# Machine-learning estimates for possibly hypothetical materials

formula & space group & case & method & remark & result \\
\hline
Ti2CCl2/ML MoSe2 & - & - & ML-r2SCAN+rVV10 & - & unrelaxed work of separation 0.3 J/m² \\
NiNbS5 & P21/m & - & ML-r2SCAN+rVV10 & - & bulk modulus 41 GPa \\
Cd2GeI6 & R-3m & - & ML-DD-r2SCANH with spin-orbit coupling & - & estimated band gap 3.0 eV \\
Sr2IrP & R3m & - & ML-r2SCAN+rVV10 & - & plasma frequency 3.3 eV \\
amorphous strontium scandium silicon oxide (Sc/(Sr+Sc+Si) = 0.29, Si/(Sr+Sc+Si) = 0.25) & - & - & ML-DFT (r2SCAN) & a learned potential made the glass & estimated gap with tail states 4.0 eV \\
TlInF6 & P-31c & - & ML-DD-r2SCANH & - & estimated band gap 7.4 eV \\
NaZn13-type BaCu13 (110) & - & - & ML-DFT (r2SCAN) & - & work function 3.5 eV \\
Pb(111) deposited on CdF2(111) & - & - & ML-r2SCAN+rVV10 with HSE06 band edges & - & electron barrier 0.2 eV \\
ScWMo2 (010) & Imm2 & - & ML-DFT (PBEsol) & - & surface energy 2.5 J/m² \\
amorphous Ge–As–Se (19 at.% Ge, 13 at.% As and 68 at.% Se) & - & - & ML-r2SCAN+rVV10 & a learned potential made the glass & Young's modulus 14 GPa \\
Sc5P2S4 & C2/m & - & ML-DFT (r2SCAN) & - & mean linear thermal expansion at 300 K 11 ppm/K \\
Hf5Zr5Fe2Sb4 & C2/m & - & ML-DFT (r2SCAN) & - & bulk modulus 120 GPa \\
Sb & R-3m & isolated Sn solute atom & ML-r2SCAN+rVV10 & - & heat of solution from its element 0.1 eV \\
SrCu6Zn6 & Immm & - & ML-DFT (r2SCAN) & - & plasma frequency 5.5 eV \\
ErB3S6 & Ibam & - & ML-r2SCAN, quasi-harmonic to first order & - & mean linear thermal expansion at 300 K by r2SCAN 8 10⁻⁶/K \\
Rb3PuF6 & P2_1/c & - & ML-hybrid DFT (HSE06) & - & electronic permittivity 2.0 \\